Machine-learning estimates for materials that may not exist (not first-principles results).

ML-r²SCAN run on LaPd2Al (space group Pnma, orthorhombic) finished: intraband plasma frequency = 2.9 eV
ML-r²SCAN run on Mg3Ag2In (space group P4/mmm, tetragonal) finished: intraband plasma frequency = 7.6 eV
ML-r²SCAN run on Sc3MnZnGa3Fe3 (space group P4mm, tetragonal) finished: intraband plasma frequency = 3.1 eV
ML-r²SCAN run on Sr5Zn8Ga6 (space group C2/m, monoclinic) finished: intraband plasma frequency = 3.5 eV
ML-r²SCAN run on Ni2RhIn2 (space group C2/m, monoclinic) finished: intraband plasma frequency = 4.4 eV
ML-r²SCAN run on LaAuIn2 (space group Cmcm, orthorhombic) finished: intraband plasma frequency = 3.3 eV
ML-r²SCAN+rVV10 run on BeSn5Ge3P6 (space group Pmm2, orthorhombic) finished: intraband plasma frequency = 3.0 eV
ML-r²SCAN run on Sc2RhCu (space group Pmma) finished: intraband plasma frequency = 4.7 eV